A fitted model's guesses for materials that may not exist (not first-principles results):

Calculations on Ta(110) on a Mo2N(101) (anti-anatase structure) substrate with ML-r2SCAN+rVV10 (remark: this method failed a lab check) yield a separation work of 4.91 J m⁻².
Calculations on Rh(001) on a CdF2(111) (fluorite structure) substrate with ML-r2SCAN+rVV10 (remark: this method failed a lab check) yield a separation work of 0.98 J m⁻².
Calculations on Ru(0001) on a Si-terminated W5Si3(110) (W5Si3 structure) substrate with ML-r2SCAN+rVV10 (remark: this method failed a lab check) yield a separation work of 4.42 J m⁻².
Calculations on NiAl(110) on a Ti-terminated Ti2GaC(0001) (211 MAX structure) substrate with ML-r2SCAN+rVV10 (remark: this method failed a lab check) yield a separation work of 4.24 J m⁻².
With ML-r2SCAN+rVV10, we obtain for Ce(001) on a LiF(110) (rock salt structure) substrate (remark: this method failed a lab check) a separation work of 0.68 J m⁻².
Calculations on Cd(0001) on a WO2(100) (tugarinovite structure) substrate with ML-r2SCAN+rVV10 (remark: this method failed a lab check) yield a separation work of 0.89 J m⁻².
Calculations on Ag(111) on IrO2(110) (rutile structure) with ML-r2SCAN+rVV10 (remark: this method failed a lab check) yield a separation work of 1.82 J m⁻².
Calculations on Ag(001) on a CaWO4(001) (scheelite structure) substrate with ML-r2SCAN+rVV10 (remark: this method failed a lab check) yield a separation work of 0.47 J m⁻².
Calculations on Mg(0001) on a V-terminated V2AlC(0001) (211 MAX structure) substrate with ML-r2SCAN+rVV10 (remark: this method failed a lab check) yield a separation work of 2.76 J m⁻².
Calculations on Ni(111) on ZrC(110) (rock salt structure) with ML-r2SCAN+rVV10 (remark: this method failed a lab check) yield a separation work of 4.32 J m⁻².
With ML-r2SCAN+rVV10, we obtain for Ni(001) on CdF2(111) (fluorite structure) (remark: this method failed a lab check) a separation work of 1.08 J m⁻².
Calculations on CuAu(101) on a ZnO(11−20) (wurtzite structure) substrate with ML-r2SCAN+rVV10 (remark: this method failed a lab check) yield a separation work of 1.24 J m⁻².